Approximate values from a learned model for materials that may not exist (not simulated directly):

Formula, Space group, System, Theory, Remark, Result
Si23.1Mg9.3Y4.8O62.8 glass, -, -, an ML model of a learned potential, -, density 2.82 g/cm³
Al18.3Ge12.9Sr7.8O61 glass, -, -, ML-DFT (r2SCAN), a learned potential made the glass, formation energy -2.82 eV/atom
RhPS, "Pbca, orthorhombic", P vacancy (V_P), ML-r²SCAN with HSE06 band edges, further charges may be stable, transition level above valence band (0/-1) 1.26 eV
BaBi2O6, "Fddd, orthorhombic", O vacancy (V_O), ML-DD-RSH-CAM, further charges may be stable, transition level above valence band (+1/0) 2.90 eV
Pb0.5Ca0.5TiO3–Bi0.5La0.5GaO3 heterointerface on SrTiO3(001), -, -, an ML model of a dielectric-dependent hybrid with spin–orbit coupling, this method failed a lab check, electron barrier from the first layer into the second 1.15 eV
Ca2O(O2), "P2/c, monoclinic", La replacing Ca (La_Ca), ML-r²SCAN with HSE06 band edges, further charges may be stable, transition level above valence band (+1/0) 3.79 eV
Sc3NbAl8, "R3m, rhombohedral", (10-14) surface, ML-DFT (r2SCAN), -, work function 3.92 eV
amorphous In82Si10Zn8 oxide, -, -, ML-r²SCAN+rVV10, a learned potential made the glass, formation energy -1.91 eV/atom
ordered ZrNbNiTe1.5Se3.5, "Im-3m, cubic", -, ML-r²SCAN+D4, -, formation energy -0.87 eV per atom
Zr3Ti2Ge3, "P6_3/mcm, hexagonal", (0001) surface, ML-r²SCAN+rVV10, -, surface energy 2.16 J/m²
Ca3S2O, P-3m1, -, ML-r²SCAN+D4, -, formation energy -2.68 eV per atom
Ta18S3O, "I4_1/amd, tetragonal", -, ML-DFT (r2SCAN), -, formation energy -0.48 eV per atom
amorphous Al80Ge20 oxide, -, -, ML-hybrid DFT (HSE06), a learned potential made the glass, predicted gap with tail states 4.94 eV
NbCuMn2, "P4/mmm, tetragonal", -, ML-DFT (r2SCAN), -, formation energy 0.04 eV per atom
bilayer of CrAgAl2Te6, -, -, ML-r²SCAN+rVV10, this method failed a lab check, work of separation 0.314 J/m²
WO3(010) with a Cu3Au(111) overlayer, -, -, ML-r²SCAN+rVV10 with HSE06 band edges, -, electron barrier 0.04 eV
In(101) on BeAl2O4(100) (olivine structure), -, -, ML-r²SCAN+rVV10, this method failed a lab check, work of separation 1.15 J/m²
Ni2Ti3N3, "I4/mmm, tetragonal", (110) surface, ML-DFT (PBEsol), -, work function 3.70 eV
Nd2Cd6Se9, P-31m, -, an ML model of an optimally tuned hybrid with spin-orbit coupling, 4f levels left out, predicted band gap 1.83 eV
Ca3Au3In, "Pnma, orthorhombic", (100) surface, ML-DFT (r2SCAN), -, work function 2.96 eV
LaGeI4, "C2/m, monoclinic", -, ML-hybrid DFT (HSE06), -, predicted band gap 1.80 eV
AlInN2(100) (Pmc2_1) [wurtzite (11-20)] on top of CaS(100) (Fm-3m), -, -, ML-r²SCAN+rVV10 with HSE06 band edges, -, valence offset (film less substrate) 0.33 eV
SrHf3Ti9C15, "P1, triclinic", (11-1) surface, ML-DFT (r2SCAN), -, work function 3.56 eV
amorphous Al54La21Si14Ta11 oxide, -, -, ML-DFT (r2SCAN), a learned potential made the glass, formation energy -3.24 eV/atom
interface between PdIn and N-terminated diamond(100), -, -, ML-DFT (r2SCAN), -, interface energy 3.96 J/m²
Sr4Ra11ZnO16, "I4/mmm, tetragonal", (001) surface, ML-DFT (r2SCAN), -, surface energy 0.39 J/m²
SrCr(BO3)F2, "P-62c, hexagonal", "O on the F site (O_F), in the growth that favours it most", ML-r²SCAN with HSE06 band edges, further charges may be stable, formation energy with Fermi level in mid gap 0.70 eV
Sr2Y2Ta2MnFeO12, "P-1, triclinic", -, ML-r²SCAN+U and HSE06, -, static dielectric constant 26.0
Ge, "I4_1/amd, tetragonal", dilute-limit Zn incorporation, ML-DFT (r2SCAN), -, heat of solution from its element 0.32 eV
NbPdGa, "Pnma, orthorhombic", -, ML-DFT (r2SCAN), -, resistivity at 300 K 48 μΩ cm
Ta2O5(100) with a Na(110) overlayer, -, -, ML-r²SCAN+rVV10 with HSE06 band edges, -, electron barrier 0.26 eV
Sc8Cu8NiIr7, Pc, -, ML-r²SCAN+rVV10, -, shear modulus 59 GPa